Compound, Space group, System, Theory, Remark, Result
Cr5P2N, Pbam, -, ML-DFT (r2SCAN), -, Drude plasma frequency 1.69 eV
interface between Os(0001) and Sr-terminated orthorhombic perovskite-type SrHfO3(101), -, -, ML-r2SCAN+rVV10, this method failed a lab check, reversible work per unit area to separate the interface into two free surfaces 0.96 J/m2
film of GeSe(001) [Pnma] on NiCl2(0001) [R-3m], -, -, ML-r2SCAN+rVV10 with HSE06 band edges, -, valence band offset ΔEv (positive if lower in NiCl2) 2.83 eV
KNa2PO4, Pna21, Ce on Na's site, ML-hybrid DFT (HSE06), further charges may be stable, trap level Et − Ev (1-/0) 5.88 eV
Ag2 B2 S1 Se3, C2/c, (20-3) surface, ML-DFT (r2SCAN), -, surface formation energy 0.22 J/m2
Cd1 S1 Se1 Zn1, R3m, -, ML-r2SCAN+rVV10, -, formation energy -0.80 eV per atom
amorphous P2O5 on GaN, -, -, ML-r2SCAN with hybrid band edges, a learned potential made the glass; this method failed a lab check, conduction-edge offset (P2O5 relative to GaN) 4.82 eV
amorphous SiO2/HfO2 with an oxide layer of 75% Ag and 25% Te, -, -, ML-DFT (r2SCAN), a learned potential made the glass; this method failed a lab check; the HfO2 is largely crystalline, threshold voltage shift -0.911 V
Ta2 Ti9, C2/m, -, ML-DFT (r2SCAN), -, Drude plasma frequency 2.48 eV
Al(111) on CaO(001) (rock salt structure), -, -, ML-r2SCAN+rVV10 with HSE06 band edges, -, Schottky barrier to the conduction band 1.64 eV
Co4 Ti3 Zr1, P4/mmm, -, ML-DFT (r2SCAN), -, predicted bandgap 0.00 eV
"amorphous SiO2/HfO2 with a mixed-oxide dipole layer (75% Ca, 25% Ga)", -, -, ML-DFT (r2SCAN), a learned potential made the glass; this method failed a lab check; the HfO2 is largely crystalline, threshold voltage shift -0.661 V
Cd2Sb2Te2As3Se2, P-1, Sb vacancy, ML-hybrid DFT (HSE06), further charges may be stable, trap level Et − Ev (1-/0) 0.20 eV
Zr6PdZn5, Immm, -, ML-DFT (r2SCAN), -, predicted bandgap 0.00 eV
GaAs0.375Sb0.625/In0.125Al0.875As0.375Sb0.625 on GaSb(001), -, -, ML-HSE06+SOC, this method failed a lab check, valence band offset ΔEv (positive if lower in In0.125Al0.875As0.375Sb0.625) 0.46 eV
β-Al1.25In0.25Ga0.5O3/β-Al1.5In0.25Ga0.25O3 heterojunction grown on β-Al0.25Ga1.75O3(010), -, -, an ML model of a dielectric-dependent hybrid+SOC, this method failed a lab check, valence band offset ΔEv (positive if lower in β-Al1.5In0.25Ga0.25O3) 0.05 eV
SrAg5(10-10) [P6/mmm]/KYS2(0001) [R-3m] junction, -, -, ML-r2SCAN+rVV10, this method failed a lab check, work per unit area to separate the interface into two free surfaces 0.55 J/m2
non-crystalline Al0.6Si0.28La0.12O1.64, -, -, an ML model of a learned potential, -, ρ 3.21 g/cm^3
SrZr0.25Sn0.75O3/KNbO3 on BaSnO3(001), -, -, an ML model of a dielectric-dependent hybrid+SOC, this method failed a lab check, valence band offset ΔEv (positive if lower in KNbO3) -0.76 eV
Be in Cu at 500 K, -, -, ML-DFT (r2SCAN), -, free energy of grain boundary segregation -0.41 eV
B1 C1 Pr2, C2/m, (111) surface, ML-DFT (r2SCAN), -, surface formation energy 0.74 J/m2
Ba12 Br3 Cl1 Ga4 O16, Cc, -, ML-r2SCAN and r2SCAN+rVV10, -, optical dielectric constant 3.64
SrPbCdO4, P2/m, -, "ML-r2SCAN, averaged at 300 K, over all directions", -, average hole effective mass 2.48 m₀
Al3 Rh2 Ru1, P4/mmm, (101) surface, ML-DFT (r2SCAN), -, work function φ 4.45 eV
Cl4 Er1 Li1, Pbcn, -, ML-DFT (r2SCAN), -, compression modulus 26.8 GPa
amorphous Si68Sc32 oxynitride with 40% N, -, -, an ML model of a learned potential, -, ρ 3.02 g/cm^3
amorphous Ta50Ti27Zr23 oxide, -, -, ML-DFT (r2SCAN), a learned potential made the glass, DC dielectric constant 22.0
non-crystalline Ba0.58Hf0.42O1.42, -, -, ML-DFT (r2SCAN), a learned potential made the glass, DC dielectric constant 15.4
CaHfSi3O9, P1, -, ML-hybrid DFT (HSE06), -, optical dielectric constant 2.77
interface between Zr(0001) and MnP-type NiGe(210), -, -, ML-r2SCAN+rVV10, this method failed a lab check, reversible work per unit area to separate the interface into two free surfaces 3.57 J/m2
VCuSb, I4/mmm, (001) surface, ML-DFT (r2SCAN), -, work function φ 4.56 eV
AlGaAs2(001) with an YSn3 overlayer, -, -, ML-r2SCAN with HSE06 band edges, this method failed a lab check, Schottky barrier to the conduction band 0.67 eV